These calculated values have been blurred a little, so none is exact.

In this work, the 3D migration energy Em (upper bound) for argon diffusing interstitially in θ-Al2O3 (charge state 0) at the approximate DFT-r2SCAN level is about 2.91 eV.
Method: approximate DFT-r2SCAN; property: upper limit on E_mig for (0 0 1) in-plane diffusion; structure: Sn migration by the interstitial mechanism in InGaZnO4 (P2/m, ordered crystalline, charge +4) (remark: In r2SCAN a form with the displaced host atom further from the guest, or the host further rearranged, lies up to 0.9 eV below the lowest compact form); value: about 2.0 eV.
For the upper limit on E_mig for (1 0 0) in-plane diffusion for boron diffusing interstitially in monoclinic ZrO2 (charge state +3), the approximate DFT-r2SCAN value is about 1.06 eV.
The approximate DFT-r2SCAN result for the 3D migration energy Em (upper bound) of As migration by the interstitial mechanism in HfO2 (P21/c, monoclinic, charge -1) is 3.44 eV.
For chlorine diffusing interstitially in zircon-type ZrSiO4 (charge state -1) (remark: In r2SCAN a form with the displaced host atom further from the guest, or the host further rearranged, lies up to 0.5 eV below the lowest compact form), the 3D migration energy Em (upper bound) at the approximate DFT-r2SCAN level of theory is 0.15 eV.
System: vacancy-assisted diffusion of substitutional titanium on gallium sites in β-Ga2O3 (charge state -2); functional: approximate DFT-r2SCAN; upper limit on E_mig for (0 0 1) in-plane diffusion: 3.62 eV.
With exchange and correlation described by approximate DFT-r2SCAN, the 3D migration energy Em (upper bound) for Pt migration by the interstitial mechanism in YF3 (Pnma, orthorhombic, charge 0) is 1.3 eV.
According to approximate DFT-r2SCAN, the 3D migration energy Em (upper bound) for indium diffusing interstitially in AlN (charge state +3) (remark: r2SCAN's barrier changed by +0.38 eV from the smaller supercell to the larger, so it may not be converged in the cell's size; In r2SCAN a form with the displaced host atom further from the guest, or the host further rearranged, lies up to 0.3 eV below the lowest compact form) equals 2.12 eV.
If you need the upper limit on E_mig for (2 0 -1) in-plane diffusion for Li migration by the interstitial mechanism in Ga2O3 (C2/m, β-phase, charge +1), approximate DFT-r2SCAN gives about 1.1 eV.
Note on vacancy-assisted diffusion of substitutional calcium on beryllium sites in wurtzite BeO (charge state -2): 3D migration energy Em (upper bound) with approximate DFT-r2SCAN is about 2.7 eV.
In the case of vacancy-assisted diffusion of substitutional scandium on gallium sites in β-Ga2O3 (charge state -3) (remark: r2SCAN's barrier changed by -0.47 eV from the smaller supercell to the larger, so it may not be converged in the cell's size), the upper limit on E_mig for (0 0 1) in-plane diffusion from approximate DFT-r2SCAN is 3.17 eV.
This section concerns platinum diffusing interstitially in monoclinic ZrO2 (charge state 0) (remark: The lowest form's or the saddle's largest moves, in the smaller cell and then in HSE06, add up to over 0.8 Å, so HSE06's value is less sure), whose 3D migration energy Em (upper bound) in approximate DFT-r2SCAN is about 2.74 eV.
Note that the approximate DFT-r2SCAN 3D migration energy Em (upper bound) for calcium diffusing interstitially in polar orthorhombic HfO2 (charge state +2) (remark: r2SCAN's barrier changed by +0.47 eV from the smaller supercell to the larger, so it may not be converged in the cell's size) is 2.86 eV.
Approximate DFT-r2SCAN 3D migration energy Em (upper bound) for vacancy-assisted diffusion of substitutional hafnium on titanium sites in anatase TiO2 (charge state -4) (remark: The r2SCAN search in 216 sites also met a path whose top is at only about 2.3 eV): about 2.9 eV.
If you need the 3D migration energy Em (upper bound) for antimony diffusing interstitially in zircon-type HfSiO4 (charge state -1), approximate DFT-r2SCAN gives about 1.32 eV.
Question: For palladium diffusing interstitially in corundum Al2O3 (charge state 0), what is the 3D migration energy Em (upper bound) in approximate DFT-r2SCAN? Answer: 1.8 eV.
The approximate DFT-r2SCAN functional places the 3D migration energy Em (upper bound) for molybdenum diffusing interstitially in GaN (charge state +3, unpaired electrons: 3) (remark: If the spin changes on the way, to 1 unpaired electrons, the barrier in r2SCAN could be as low as 1.70 eV; If the spin changes on the way, to 1 unpaired electrons, the barrier in HSE06 could be as low as 1.93 eV) at 2.10 eV.
Next is zinc diffusing interstitially in θ-Al2O3 (charge state +2), where approximate DFT-r2SCAN puts the 3D migration energy Em (upper bound) at 2.29 eV.
